Rough figures, taken from calculations and perturbed at random

compound; symmetry; system; method; remark; result
monoclinic HfO₂; P2₁/c; complex of a Si-for-Hf substitution and a Mg-for-Hf substitution; approximate HSE06; the host may rearrange around Mg_Hf–Si_Hf(0); complex binding energy for neutral pair from neutral constituents (positive means attraction) 1.02 eV
hexagonal GaN; -; complex of a S-for-N substitution and a Cd-for-Ga substitution; approximate HSE06; -; complex binding energy for EF at midgap (positive means attraction) 0.57 eV
monoclinic ZrO₂; P2₁/c; complex of a H interstitial defect and a Ta-for-Zr substitution; approximate HSE06; -; complex binding energy for EF at the CBM (positive means attraction) -0.19 eV
diamond cubic Si; -; complex of a Si interstitial and Pt at a substitutional site; approximate HSE06; Pt_Si–Si_i(0) has rearranged away from the named sites; complex binding energy for neutral pair from neutral constituents (positive means attraction) 3.58 eV
monoclinic Ga₂O₃; -; complex of a Ti-for-Ga substitution and a C-for-O substitution; approximate HSE06; the host may rearrange around C_O(+2); complex binding energy for C_O⁺² + Ti_Ga⁺¹ -> (C_O–Ti_Ga)⁺³ (positive means attraction) -0.7 eV
bixbyite In₂O₃; Ia3̄; complex of a Zn-for-In substitution and a C-for-O substitution; approximate HSE06; -; complex binding energy for EF at the CBM (positive means attraction) 2.29 eV
α-quartz SiO₂; P3₂21; complex of a missing O atom and a B-for-Si substitution; approximate HSE06; -; complex binding energy for neutral pair from neutral constituents (positive means attraction) 2.93 eV
2H-AlN; -; complex of a Zr-for-Al substitution and a Ti-for-Al substitution; approximate HSE06; -; complex binding energy for Ti_Al⁻¹ + Zr_Al⁻¹ -> (Ti_Al–Zr_Al)⁻² (positive means attraction) 0.9 eV
ordered Hf₀.₅Zr₀.₅O₂; Pc; complex of an O interstitial and a Si-for-Hf substitution, an ordered alloy; approximate HSE06; -; complex binding energy for neutral pair from neutral constituents (positive means attraction) 1.02 eV
sapphire (Al₂O₃); -; complex of a missing O atom and a Zn-for-Al substitution; approximate HSE06; -; complex binding energy for neutral pair from neutral constituents (positive means attraction) 4.34 eV
diamond-cubic Ge; -; complex of a single vacancy and As at a substitutional site; approximate HSE06; -; complex binding energy for EF at midgap (positive means attraction) 1.24 eV
zinc-blende InP; F4̄3m; complex of a H interstitial defect and a Sn-for-In substitution; approximate HSE06; -; complex binding energy for EF at midgap (positive means attraction) -0.21 eV